Formula & Space group & Functional & Valence-band spin-splitting energy [meV] \\
\hline
tetragonal TiP$_{2}$Te$_{6}$ & P4$_{2}$/m & ML-r2SCAN+SOC & 0.00 \\
orthorhombic Sr$_{3}$ThSe$_{7}$ & Imm2 & ML-r2SCAN+SOC & 10.48 \\
monoclinic FrCuCl$_{4}$ & C2/c & ML-r2SCAN+SOC & 0.00 \\
monoclinic AuIn$_{2}$NbF$_{8}$ & P2/m & ML-r2SCAN+SOC & 0.00 \\
orthorhombic NaAgSe & Pnma & ML-r2SCAN+SOC & 0.00 \\
trigonal KTa(PO$_{4}$)$_{2}$ & P$\bar{3}$ & ML-r2SCAN+SOC & 0.00 \\
monoclinic Sr$_{2}$PaP$_{3}$ & C2/c & ML-r2SCAN+SOC & 0.00 \\
monoclinic Ca$_{2}$YTaN$_{4}$ & P2/m & ML-r2SCAN+SOC & 0.00 \\
triclinic NiAlBr$_{4}$ & P$\bar{1}$ & ML-r2SCAN+SOC & 0.00 \\
Na2Ba3V2O7Cl4 & C2/m & ML-r2SCAN+SOC & 0.00 \\
triclinic C$_{8}$H$_{11}$Br$_{2}$N$_{3}$O$_{4}$ & P$\bar{1}$ & ML-r2SCAN+SOC & 0.00 \\
RbTiIO6 & P6322 & ML-r2SCAN+SOC & 0.13 \\
monoclinic SrAl$_{2}$SnS$_{6}$ & C2/c & ML-r2SCAN+SOC & 0.00 \\
trigonal Fr$_{3}$RbTl$_{2}$H$_{6}$ & P$\bar{3}$m1 & ML-r2SCAN+SOC & 0.00 \\
monoclinic In(NO$_{2}$)(NO$_{3}$)$_{4}$ & P2$_{1}$/c & ML-r2SCAN+SOC & 0.00 \\
orthorhombic Ba$_{2}$CaAs$_{2}$ & Pmm2 & ML-r2SCAN+SOC & 2.27 \\